Compound	Symmetry	Method	Result
monoclinic Ba2PtSi2	C2/m, no. 12	ML-r2SCAN	plasma frequency 2.52 eV
Mg3Nb8In6Sn3Mo2	R3	ML-r2SCAN	plasma frequency 1.85 eV
BaPd2Sn5	Immm	ML-r2SCAN	plasma frequency 4.29 eV
monoclinic Mn2ZrTe4	C2/m, no. 12	an ML model of the bands' velocities (r²SCAN, with PBEsol's spin-orbit correction)	ħω_p (r²SCAN) 1.13 eV
tetragonal TiNb4W2Zn	P4mm, no. 99	ML-r2SCAN	ħω_p (r²SCAN) 4.57 eV
hexagonal Ba5Al5P	P-6m2, no. 187	ML-r2SCAN	plasma frequency 1.30 eV
tetragonal Mn2Pd9Ag	P4/mmm, no. 123	ML-r2SCAN	plasma frequency 4.81 eV
cubic Ir6Ga2B	Fm-3m, no. 225	ML-r2SCAN	plasma frequency 4.43 eV
TiFe2Co	P4/mmm	ML-r2SCAN	plasma frequency 4.26 eV
Cu12Sb3AsS16	Amm2	ML-r2SCAN	plasma frequency 0.69 eV
NiPt4Cu5	P-1	ML-r2SCAN	plasma frequency 4.57 eV
AuAl5Si4	Pmma	ML-r2SCAN	plasma frequency 3.42 eV